These calculated values have been blurred a little, so none is exact.

The approximate r2SCAN prediction for the association energy ((C_O-Ca_Al)^3+ formed from C_O^4+ + Ca_Al^1-, energy released on pairing) of the Ca-C pair (Ca_Al–C_O) in sapphire (Al2O3) (remark: the host may rearrange around C_O–Ca_Al(+3); C_O(+4) may not be converged) is about 3.26 eV.
Applied to the Y-Ga pair (Y_Al–Ga_Al) in AlN, approximate r2SCAN gives the transition level ε(1+/0) measured from the VBM as about -0.09 eV.
Estimated electron injection barrier for the SiGe3–a-Ta0.8Mg0.2O2.2 interface (remark: a learned potential made the glass; this method failed its lab check) (approximate r²SCAN with hybrid band edges): 1.42 eV.
Result for the Y-N pair (Y_Hf–N_O) in HfZrO4 (Pc, chemically ordered alloy) (remark: the host may rearrange around N_O–Y_Hf(+6); N_O–Y_Hf(+6) may not be converged), approximate HSE06 level, metastable transition level ε(6+/5+) measured down from the CBM: about 4.28 eV.
For substitutional Te on the P site at the In0.5Al0.5P/In0.5Ga0.5P(001) interface (1.55×10¹⁴ atoms/cm²), the bulk-to-interface segregation energy ΔE_seg (In0.5Al0.5P bulk reference) expected from approximate r2SCAN is about -0.13 eV.
Applied to Te in place of Ge or Si at the interface of Si0.75Ge0.25 on Si(001) (1.69×10¹⁴ per cm²) (remark: the alloy is an ordered stand-in), approximate r2SCAN gives the ΔE_seg (bulk Si → interface) as -0.1 eV.
Evaluating the association energy ((Hf_In-Sn_Ga)^2+ formed from Hf_In^1+ + Sn_Ga^1+, energy released on pairing) for the Sn-Hf pair (Sn_Ga–Hf_In) in InGaZnO4 (P2/m, chemically ordered alloy) (remark: Hf_In–Sn_Ga(+2) can rearrange into a lower defect) with approximate HSE06 gives about -0.3 eV.
If approximate HSE06 is used for S migration by the interstitial mechanism in ZrSiO4 (I41/amd, zircon-type, charge +2), the resulting migration barrier along [0 0 1] is about 1.67 eV.
